Formula, Space group, Method, Bulk modulus K [GPa]
Gd2Ni12P7, P-6, ML-r²SCAN, 183
rhombohedral La₂Pd₃Bi, "R-3m, #166", ML-r²SCAN, 94
rhombohedral Zr₁₀Tl₄InC₃, "R-3, #148", ML-r²SCAN, 117
cubic Na₆GeI₈, "Fm-3m, #225", ML-r²SCAN+D4, 16.0
Li2ZnSiTe4, I-42m, ML-r²SCAN+rVV10, 33.7
orthorhombic Sc₆Cu₃PS₆, "Pmmn, #59", ML-r²SCAN+rVV10, 104
hexagonal ScCo₆Ga₄, "P-6m2, #187", ML-r²SCAN, 142
tetragonal Ru₄RhSi₃, "P4/mmm, #123", ML-r²SCAN, 282